Estimated by a model fitted to DFT

Within ML-estimated HSE06, the silver-gold pair (Ag(Si)–Au(Si)) in diamond cubic Si (No. 227) is found to have a binding energy of the complex for Ag(Si)⁰ + Au(Si)⁺ → (Ag(Si)-Au(Si))⁺ (positive if bound) of 1.63 eV.
Sc on W's site next to interstitial Se in 2H-WSe2 (P63/mmc) was studied in ML-HSE06, where its binding energy of the complex for p-type limit, EF = Ev (positive if bound) equals 0.73 eV.
The oxygen-tin pair (O(In)–Sn(In)) in bixbyite In2O3 was studied in ML-predicted HSE06, where its binding energy of the complex for EF = Ev + Eg/2 (positive if bound) equals 0.05 eV.
Within surrogate HSE06, the silver-hafnium pair (Ag(Ga)–Hf(In)) in InGaZnO4 (No. 10) (ordered alloy structure) is found to have a binding energy of the complex for Ag(Ga)⁻ + Hf(In)⁺ → (Ag(Ga)-Hf(In))⁰ (positive if bound) of 0.52 eV.
Within ML-HSE06, the iron-fluorine pair (Fe(Ga)–F(i)) in β-Ga2O3 (No. 12) is found to have a binding energy of the complex for Fe(Ga)⁺ + F(i)⁰ → (Fe(Ga)-F(i))⁺ (positive if bound) of 0.31 eV.
Within ML-HSE06, the selenium-iron pair (Se(S)–Fe(i)) in 2H-MoS2 is found to have a binding energy of the complex for Se(S)⁰ + Fe(i)⁺ → (Se(S)-Fe(i))⁺ (positive if bound) of -0.03 eV.
Hydrogen at an interstitial site paired with vanadium at an interstitial site in baddeleyite-type HfO2 was studied in ML-predicted HSE06, where its binding energy of the complex for H(i)⁻ + vanadium(i)⁺ → (H(i)-vanadium(i))⁰ (positive if bound) equals 1.07 eV.
Within ML-predicted HSE06, the gallium-vacancy pair (Ga(P)–V(P)) in zincblende InP is found to have a binding energy of the complex for neutral defects (positive if bound) of 1.21 eV.
Within ML-predicted HSE06, the gallium-zinc pair (Ga(Si)–Zn(C)) in 4H-SiC is found to have a binding energy of the complex for Ga(Si)⁰ + Zn(C)⁺ → (Ga(Si)-Zn(C))⁺ (positive if bound) of 1.56 eV.
Te on O's site next to interstitial Cr in ceria (CeO2) (Fm-3m) was studied in ML-estimated HSE06, where its binding energy of the complex for Te(O)⁰ + Cr(i)³⁺ → (Te(O)-Cr(i))³⁺ (positive if bound) equals 0.57 eV.
Within ML-estimated HSE06, the sulfur-strontium pair (S(O)–Sr(Si)) in low quartz (SiO2) is found to have a binding energy of the complex for neutral defects (positive if bound) of 3.63 eV.
The carbon-tungsten pair (C(Ga)–W(Ga)) in zincblende GaSb (No. 216) was studied in surrogate HSE06, where its binding energy of the complex for C(Ga)⁺ + W(Ga)⁰ → (C(Ga)-W(Ga))⁺ (positive if bound) equals 0.23 eV.
Within surrogate HSE06, the carbon-magnesium pair (C(Sn)–Mg(Sn)) in cassiterite (SnO2) is found to have a binding energy of the complex for n-type limit, EF = Ec (positive if bound) of 0.62 eV.
Within estimated HSE06, the carbon-hydrogen pair (C(P)–H(i)) in zincblende GaP is found to have a binding energy of the complex for C(P)⁻ + H(i)⁺ → (C(P)-H(i))⁰ (positive if bound) of 1.5 eV.
The molybdenum-vacancy pair (Mo(Al)–V(N)) in wurtzite AlN was studied in ML-HSE06, where its binding energy of the complex for Mo(Al)²⁺ + V(N)⁺ → (Mo(Al)-V(N))³⁺ (positive if bound) equals -0.43 eV.
The gallium-tin pair (Ga(Al)–Sn(Al)) in sapphire (Al2O3) was studied in ML-HSE06, where its binding energy of the complex for neutral defects (positive if bound) equals 0.03 eV.
Within estimated HSE06, Sn on Si's site next to interstitial Si in β-Si3N4 (P63/m) is found to have a binding energy of the complex for p-type limit, EF = Ev (positive if bound) of 0.27 eV.
Within ML-estimated HSE06, the iodine-vacancy pair (I(As)–V(As)) in zincblende AlAs (No. 216) is found to have a binding energy of the complex for I(As)²⁺ + V(As)⁺ → (I(As)-V(As))³⁺ (positive if bound) of -0.2 eV.
Sc on Hf's site next to Y on Zr's site in HfZrO4 (Pc) (an ordered alloy) was studied in ML-HSE06, where its binding energy of the complex for Sc(Hf)⁰ + Y(Zr)⁰ → (Sc(Hf)-Y(Zr))⁰ (positive if bound) equals 0.87 eV.
Within ML-HSE06, P on Ge's site next to Te on Ge's site in diamond-cubic Ge (Fd-3m) is found to have a binding energy of the complex for neutral defects (positive if bound) of 0.33 eV.
Within ML-predicted HSE06, Cl on O's site next to Ta on Zn's site in wurtzite ZnO (P63mc) is found to have a binding energy of the complex for Cl(O)⁺ + Ta(Zn)³⁺ → (Cl(O)-Ta(Zn))⁴⁺ (positive if bound) of -1.61 eV.
Interstitial H next to interstitial Li in wurtzite GaN (P63mc) was studied in ML-predicted HSE06, where its binding energy of the complex for EF = Ev + Eg/2 (positive if bound) equals -0.23 eV.
Within ML-estimated HSE06, the lanthanum-nitrogen pair (La(Si)–N(O)) in sinoite (Si2N2O) is found to have a binding energy of the complex for La(Si)⁺ + N(O)⁺ + h⁺ → (La(Si)-N(O))³⁺ (positive if bound) of 2.43 eV.
Within estimated HSE06, the beryllium-lithium pair (Be(i)–Li(i)) in C (No. 227) is found to have a binding energy of the complex for Be(i)⁰ + Li(i)⁻ → (Be(i)-Li(i))⁻ (positive if bound) of 1.82 eV.
Cd on In's site next to interstitial Be in CuAu-I ordered InGaAs2 (P-4m2) (an ordered alloy) was studied in ML-estimated HSE06, where its binding energy of the complex for Cd(In)⁻ + Be(i)²⁺ → (Cd(In)-Be(i))⁺ (positive if bound) equals 0.85 eV.
The yttrium-iron pair (Y(Hf)–Fe(i)) in HfSiO4 (No. 141) was studied in ML-estimated HSE06, where its binding energy of the complex for p-type limit, EF = Ev (positive if bound) equals 1.63 eV.
The indium-titanium pair (In(Ca)–Ti(Ca)) in fluorite CaF2 was studied in ML-estimated HSE06, where its binding energy of the complex for In(Ca)⁻ + Ti(Ca)⁰ → (In(Ca)-Ti(Ca))⁻ (positive if bound) equals 0.47 eV.
The carbon-tantalum pair (C(B)–Ta(B)) in h-BN was studied in surrogate HSE06, where its binding energy of the complex for C(B)⁰ + Ta(B)⁰ → (C(B)-Ta(B))⁰ (positive if bound) equals 0.92 eV.
The calcium-oxygen pair (Ca(Si)–O(Si)) in ZrSiO4 (No. 141) was studied in ML-estimated HSE06, where its binding energy of the complex for neutral defects (positive if bound) equals 2.11 eV.
Within surrogate HSE06, B on Zr's site next to F on O's site in monoclinic ZrO2 (P21/c) is found to have a binding energy of the complex for neutral defects (positive if bound) of 4.81 eV.
The cadmium-titanium pair (Cd(Ge)–Ti(Ge)) in rutile GeO2 (No. 136) was studied in ML-HSE06, where its binding energy of the complex for Cd(Ge)⁺ + Ti(Ge)⁰ → (Cd(Ge)-Ti(Ge))⁺ (positive if bound) equals 0.21 eV.
Within ML-predicted HSE06, the lithium-phosphorus pair (Li(Si)–P(Si)) in zincblende SiGe (No. 216) (ordered alloy structure) is found to have a binding energy of the complex for n-type limit, EF = Ec (positive if bound) of 0.92 eV.